# Properties predicted by machine learning (not first-principles results)

Calculations on C<sub>15</sub>H<sub>10</sub>ClN<sub>3</sub>O<sub>5</sub> in P-1 with ML-r2SCAN meta-GGA (remark: without LO-TO splitting) yield a top zone-centre optical mode of 3139 1/cm.
With ML-HSE06 hybrid DFT, we obtain for SrZn<sub>2</sub>TiNbN<sub>5</sub> in Cc (remark: without LO-TO splitting) a top zone-centre optical mode of 882 1/cm.
With ML-r2SCAN+rVV10, we obtain for MnN<sub>2</sub>Se<sub>2</sub> in P-1 (remark: without LO-TO splitting) a top zone-centre optical mode of 2335 1/cm.
With ML-r2SCAN+U, we obtain for C<sub>6</sub>H<sub>8</sub>CoO<sub>4</sub> in P2/c (remark: without LO-TO splitting) a top zone-centre optical mode of 3205 1/cm.
Calculations on Ca6Ti4Co3Te3O24 in C2 with ML-r2SCAN+U (remark: without LO-TO splitting) yield a top zone-centre optical mode of 774 1/cm.
Calculations on SrCaTi2S6 in I4/mmm with ML-r2SCAN meta-GGA (remark: without LO-TO splitting) yield a top zone-centre optical mode of 435 1/cm.
Calculations on YbBeF<sub>4</sub> in P2<sub>1</sub>/c with ML-r2SCAN meta-GGA (remark: without LO-TO splitting) yield a top zone-centre optical mode of 848 1/cm.
Calculations on CaMgCdAs<sub>2</sub> in P3m1 with ML-r2SCAN meta-GGA (remark: without LO-TO splitting) yield a top zone-centre optical mode of 260 1/cm.
Calculations on La<sub>2</sub>HfN<sub>2</sub>Se<sub>2</sub> in I4/mmm with ML-r2SCAN meta-GGA (remark: without LO-TO splitting) yield a top zone-centre optical mode of 545 1/cm.
With ML-r2SCAN+U, we obtain for Ca<sub>2</sub>Cd<sub>2</sub>Ni<sub>3</sub>Rh<sub>2</sub>O<sub>12</sub> in C2/m (remark: without LO-TO splitting) a top zone-centre optical mode of 645 1/cm.
With ML-r2SCAN meta-GGA, we obtain for BiSc3S6 in P21/m (remark: without LO-TO splitting) a top zone-centre optical mode of 367 1/cm.
Calculations on Gd<sub>2</sub>GaRhO<sub>6</sub> in P2<sub>1</sub>/c with ML-r2SCAN meta-GGA (remark: without LO-TO splitting) yield a top zone-centre optical mode of 649 1/cm.
With ML-r2SCAN meta-GGA, we obtain for AlGaCoO<sub>3</sub>F<sub>2</sub> in C2/m (remark: without LO-TO splitting) a top zone-centre optical mode of 761 1/cm.
With ML-r2SCAN+U, we obtain for TiMnGeO6 in P42nm, No. 102 (remark: without LO-TO splitting) a top zone-centre optical mode of 823 1/cm.
Calculations on C5H15NO6P2 in P-1 with ML-r2SCAN+rVV10 (remark: without LO-TO splitting) yield a top zone-centre optical mode of 3396 1/cm.
Calculations on Sr2CdWO6 in P21/c with ML-r2SCAN meta-GGA (remark: without LO-TO splitting) yield a top zone-centre optical mode of 815 1/cm.
With ML-r2SCAN meta-GGA, we obtain for SrCrTeH<sub>6</sub> in P4<sub>2</sub>nm (remark: without LO-TO splitting) a top zone-centre optical mode of 1983 1/cm.
With ML-r2SCAN meta-GGA, we obtain for MoO3 in R3c (remark: without LO-TO splitting) a top zone-centre optical mode of 1028 1/cm.
With ML-r2SCAN meta-GGA, we obtain for Hf<sub>5</sub>Se<sub>4</sub> in R3 (remark: without LO-TO splitting) a top zone-centre optical mode of 218 1/cm.
With ML-r2SCAN meta-GGA, we obtain for CaZnO<sub>2</sub> in Pmn2<sub>1</sub> (remark: without LO-TO splitting) a top zone-centre optical mode of 563 1/cm.
Calculations on K2LiSb3O9 in C2 with ML-r2SCAN meta-GGA (remark: without LO-TO splitting) yield a top zone-centre optical mode of 780 1/cm.
Calculations on Pb<sub>4</sub>Fe<sub>3</sub>O<sub>8</sub>Br in C2/m with ML-r2SCAN+U (remark: without LO-TO splitting) yield a top zone-centre optical mode of 688 1/cm.
With ML-r2SCAN+rVV10, we obtain for In<sub>2</sub>SeSBr<sub>2</sub>O<sub>6</sub> in P-1 (remark: without LO-TO splitting) a top zone-centre optical mode of 1120 1/cm.
Calculations on Sm<sub>2</sub>S<sub>2</sub>(CN<sub>2</sub>) in P6<sub>3</sub>/mcm with ML-r2SCAN meta-GGA (remark: without LO-TO splitting) yield a top zone-centre optical mode of 2185 1/cm.